Approximate values from a learned model for known or invented materials (not first-principles results)

formula  space group  case  method  remark  result
amorphous SiO2/HfO2 with an oxide layer of 50% Be and 50% P  -  -  ML-r²SCAN  a learned potential made the glass; this method failed a lab check; the HfO2 is largely crystalline  threshold shift -0.133 V
tetragonal SrPtSnGe2  #107  -  ML-HSE  -  predicted band gap 0.00 eV
crystalline Zr3Sn on top of zirconia  -  -  ML-r²SCAN  a learned potential made the glass; this method failed a lab check  effective work function 3.61 eV
junction between In0.75Al0.25As and In0.75Al0.25As0.6875P0.3125 on a (001) In0.1875Al0.8125P substrate  -  -  ML-HSE06 + SOC  this method failed a lab check  electron barrier from the first layer into the second 0.12 eV
In0.1875Al0.125Ga0.6875As/Si on GaAs(110)  -  -  ML-HSE06 + SOC  this method failed a lab check  electron barrier from the first layer into the second -0.36 eV
a-Si0.56Ca0.36Y0.08O0.69N0.61  -  -  ML-r²SCAN+rVV10  a learned potential made the glass  Young's modulus 112 GPa
a-SiO2-P2O5-K2O (molar ratio 70.1:18.2:11.7)  -  -  ML-r²SCAN  a learned potential made the glass  static dielectric constant 4.86
Hf24Zr9Ge3O4  C2  -  ML-HSE  -  predicted band gap 0.00 eV
orthorhombic EuF2  #62  -  ML-r²SCAN  -  electronic permittivity 3.07
Y8AuIn2  C2/m  -  ML-r²SCAN  -  bulk modulus 53 GPa
tetragonal Mg30CoMnO32 (103) surface  #123  from the bulk band edges  ML-HSE  -  ionization energy 4.73 eV
garnet-type Ca3Dy2Ge3O12  -  -  ML-r²SCAN  -  electronic permittivity by r2SCAN 3.41